# Values estimated by a neural network for materials that may not exist (not simulated directly)

[ML-r²SCAN] Sc2Sr3P4 in C2/c: E(VB) − E(VB−1) = 0.338 eV
[ML-r²SCAN] PbPd3Ga4Zr3Ba2 in I-43d: E(VB) − E(VB−1) = 0.021 eV